Estimated by a model fitted to DFT

crystal & space group & case & method & remark & result \\
\hline
h-BN & P63/mmc, hexagonal & complex formed by Li in an interstitial position and Na in an interstitial position & ML-estimated DFT-HSE06 & - & association energy (energy cost of separating the pair) for Fermi level at the valence band maximum -0.88 eV \\
2H-WSe2 & P63/mmc, hexagonal & complex formed by W-site C and W-site P & ML-predicted DFT-HSE06 & - & association energy (energy cost of separating the pair) for (C_W–P_W)′′ from C_W′ + P_W′ -0.21 eV \\
ZnTe & F-43m & H migration by the interstitial mechanism, zinc-blende, charge +1 & surrogate DFT-r2SCAN & - & migration barrier 0.49 eV \\
3C-SiC & F-43m, cubic & complex formed by Li in an interstitial position and vanadium in an interstitial position & ML-estimated DFT-HSE06 & - & association energy (energy cost of separating the pair) for Fermi level at the conduction band minimum 0.72 eV \\
alpha-quartz SiO2 & P3221, trigonal & complex formed by O-site Br and Si-site Mg & ML-estimated DFT-HSE06 & - & association energy (energy cost of separating the pair) for Fermi level in the middle of the gap 3.39 eV \\
wurtzite AlN & P63mc & Fe on Al's site next to Ge on Al's site & ML-DFT-HSE06 & shallow levels aren't counted & transition level ε(+/0) measured down from the CBM 2.83 eV \\
diamond cubic Si & Fd-3m & Pd on Si's site next to a vacancy of Si & ML-predicted DFT-HSE06 & - & association energy (energy cost of separating the pair) for Fermi level at the conduction band minimum 2.95 eV \\
InGaZnO4 & P2/m & Na on Ga's site next to Se on O's site, an ordered alloy & surrogate DFT-HSE06 & shallow levels aren't counted & transition level ε(0/-) measured from the VBM 1.79 eV \\